Estimates, from a fitted model

ML-estimated band gap [electronvolts]:
Co1 Cu1 K1 Se2 | 1.23
Fe1 Mo3 O8 Pb1 | 0.95
Ru7Ir0.5Ti0.5O16 | 0.59
Fe1 In1 O5 Zn2 | 2.22
cubic Sn0.59Ca0.41S (No. 225) | 1.47
Sr2Ga5ClO9 | 4.54
HgS0.94O0.06 | 1.65
Ca3 P4 Rb2 S14 | 3.26
GdScSe3 | 1.24
Zn0.97Mg0.03AgPO4 | 3.84
Cu0.61Ga0.625Ge0.3465Si0.0385O2 | 2.83
Pr2PdS5 | 1.36
Sm3Ga0.98Sc0.02O6 | 5.09
tetragonal Sr0.9Ba0.1TiO3 (No. 99) | 3.29
cubic Rb1.98Cs0.02PtI6 (No. 225) | 1.29
Si(SeO3)2 | 5.75
C1 Ca4 N3 O9 Ta3 | 3.01
K0.56Rb0.44BF4 | 10.84
Cl1 N1 Si1 | 6.23
SrSi0.9Mn0.1O3 | 3.12
VGeH5C3O5 | 3.25
Ba2Bi2S3O2 | 1.75
C7 Cu3 N8 Na2 S6 | 3.04
In1.3Cu0.6Se2.4 | 1.04
CuGa0.74In0.26S2 | 2.09
Ag2 Ca2 O2 S2 Zn1 | 2.39
K1 O8 P1 S2 | 7.44
In23.67Bi2.33S38 | 1.93
CaW0.9Te0.1O4 | 4.39
Nd3H6C8N13 | 3.76
FeAs2TeO8 | 2.75
hexagonal Al0.84Ga0.16N (No. 186) | 5.44